Approximate values: calculated results with some random noise added.

Note that the approximate DFT (r2SCAN) ΔE vs. main interface site (Ga site, GaAs atomic layer 8) for Mg in place of Ga or In at the interface of In0.5Ga0.5P on GaAs(001) (1.56×10¹⁴ per cm²) is about 0.18 eV.
For TaNi₃ on BP(001) (remark: this method failed its lab check), the approximate r2SCAN with HSE06 band edges Schottky barrier height for holes is 0.3 eV.
Note on the Sb_Si defect at film site 1 of Si/a-Ti₀.₅₀Si₀.₅₀ interface sample 4 (coordination environment: 1 Ti, 3 Si): segregation energy relative to the bulk with approximate HSE06 + spin-orbit coupling is -0.83 eV.
Modelling a complex of N incorporated on the O sublattice and La incorporated on the Hf sublattice in HfO₂ (hafnium dioxide) (Pca2₁) with approximate DFT (r2SCAN), one finds that the (+/2+) charge transition level above the VBM is 1.21 eV.
The Schottky barrier height for electrons that approximate r2SCAN+rVV10 with HSE06 band edges assigns to Mo(110) on YOF(0001) (rhombohedral oxyfluoride structure) is about 2.38 eV.
Next is a-HfO₂ covered by crystalline HfTiC₂, with 7 O/nm² at the interface (remark: a learned potential made the glass), where approximate DFT (r2SCAN) puts the unrelaxed Wad at about 3.00 J/m^2.
Approximate DFT (r2SCAN) | N migration by the vacancy mechanism in HfSiO4 (I41/amd, zircon-type, on O's site, paired with a vacancy of O, charge -1) (remark: At the highest saddle the closed shell isn't the lowest electronic state) | upper limit on E_mig for 3D diffusion | about 4.3 eV
Density functional theory with approximate hybrid DFT (HSE06) puts the energy of segregation from the germanium interior to the interface for a substitutional Pb impurity (Ge or Si site) at the Ge-on-Si(001) interface (1.69 x 10^14 cm^-2) at 0.05 eV.
Based on approximate hybrid DFT (HSE06), the metastable (-/0) charge transition level below the CBM for a complex of S incorporated on the O sublattice and La incorporated on the Hf sublattice in monoclinic hafnium dioxide (remark: a level of La_Hf–S_O may be missing) is estimated at 3.73 eV.
The entry for the In₀.₀₆₂₅Al₀.₇₅Ga₀.₁₈₇₅As₀.₇₅P₀.₂₅/GaAs heterojunction grown on GaAs(001) records the approximate HSE06 + spin-orbit coupling valence band step from the second layer to the first layer as about -0.42 eV.
With exchange and correlation described by approximate HSE06 + spin-orbit coupling, the conduction band step from the first layer to the second layer for the InP₀.₅₆₂₅As₀.₄₃₇₅/InP₀.₇₅As₀.₂₅ heterojunction grown on InP(001) is -0.2 eV.
Within approximate r2SCAN+rVV10 with HSE06 band edges, the valence band step from the top layer to the bottom layer for 1L-BiTeCl/1L-PtO₂ (remark: this method failed a lab check: barrier for holes) comes to -1.0 eV.
Within the approximate hybrid DFT (HSE06) approximation, the metastable (-/0) charge transition level below the CBM for a complex of O incorporated on the F sublattice and O incorporated on the F sublattice in cubic calcium fluoride takes the value 4.2 eV.
Applied to Mn migration by the interstitial mechanism in InGaZnO4 (P2/m, ordered crystalline, charge +3, unpaired electrons: 4) (remark: In r2SCAN a form with the displaced host atom further from the guest, or the host further rearranged, lies up to 0.1 eV below the lowest compact form), approximate DFT (r2SCAN) gives the upper limit on E_mig for 3D diffusion as 2.14 eV.
Modelling As for Ge in plane 1 (site 3, with 2 Ti and 3 Ge as neighbours) at a contact of amorphous Ti0.50Ge0.50 on Ge, sample 1 with approximate r2SCAN (VASP, unrelaxed), one finds that the segregation energy relative to the bulk is -0.95 eV.
Question: For the Ga₀.₀₆₂₅Al₀.₉₃₇₅P/GaAs heterojunction grown on AlP₀.₈₇₅Sb₀.₁₂₅(110), what is the conduction band step from the first layer to the second layer in approximate HSE06 + spin-orbit coupling? Answer: about 0.3 eV.
For the Sb-doped a-Ti₀.₆₂(Si,Ge)0.38/Si₀.₅Ge₀.₅ interface (sample 2, dopant on Si site 3 in layer 2, coordination 1 Ti + 2 Ge + 2 Si), the approximate r2SCAN (Ansatz, unrelaxed) ΔSBH for electrons is about -0.26 eV.
System: a complex of F at an interstitial site and Mg incorporated on the Hf sublattice in monoclinic hafnium dioxide (remark: Mg_Hf–F_i(-1) can rearrange into a lower defect; Mg_Hf–F_i can rearrange into a lower defect; the host may rearrange around F_i(0); F_i can rearrange into a lower defect); functional: approximate hybrid DFT (HSE06); binding energy Eb (positive means attraction) for neutral defects: about 0.44 eV.
